Estimated by a model fitted to DFT

Compound  Symmetry  Case  Theory  Remark  Result
zinc-blende boron arsenide  F-43m  Vac_{B}-mediated Sr_{B} diffusion, neutral  estimated r²SCAN  -  migration barrier 3.78 eV
4H-SiC  P63mc  Ag on Si's site next to Ge on C's site  estimated HSE  -  binding energy (positive if they attract) (Fermi level at the valence band's top) 0.94 eV
diamond cubic Si  Fd-3m  Ag on Si's site next to N on Si's site  surrogate HSE  shallow levels aren't counted  transition level below conduction band (0/-1) 0.46 eV
zinc-blende InP  F-43m  Na on In's site next to Sn on In's site  ML-predicted HSE  -  binding energy (positive if they attract) (Na_In(-1) + Sn_In(+1) → Na_In–Sn_In(0)) 0.41 eV
monoclinic zirconia  -  C substituting for O complexed with a K interstitial defect  ML-predicted HSE  shallow levels aren't counted  transition level above valence band (+5/+4) 2.67 eV
GaN (gallium nitride)  -  Fe substituting for Ga complexed with P substituting for Ga  ML-predicted HSE  -  binding energy (positive if they attract) (Fe_Ga(-1) + P_Ga(+2) → Fe_Ga–P_Ga(+1)) 1.17 eV
Ge (germanium)  -  H interstitial defect complexed with a N interstitial defect  estimated HSE  -  binding energy (positive if they attract) (H_i(+1) + N_i(-1) → H_i–N_i(0)) 2.24 eV
monoclinic hafnium oxide  P2_1/c  Vac_{Hf}-mediated B_{Hf} diffusion, -5 charge state  ML-predicted r²SCAN  -  migration barrier 2.35 eV
α-alumina  R-3c  Br substituting for O complexed with C substituting for Al  estimated HSE  shallow levels aren't counted  transition level above valence band (0/-2) 5.41 eV
zinc-blende Si0.5Ge0.5  -  P substituting for Si complexed with a Na interstitial defect, chemically ordered alloy  estimated HSE  -  binding energy (positive if they attract) (P_Si(+1) + Na_i(+1) → P_Si–Na_i(+2)) -0.38 eV
β-Ga2O3  C2/m  Te on O's site next to a vacancy of Ga  estimated HSE  shallow levels aren't counted  transition level below conduction band (0/-1) 1.65 eV